Machine-learning estimates, not calculations

Q: What does ML-DFT-HSE06 give for Ga on O's site next to La on Hf's site in HfZrO4 in Pc (an ordered alloy) (remark: shallow levels aren't counted)?
A: The charge-state transition level (-/2-) referenced to the VBM is 3.42 eV.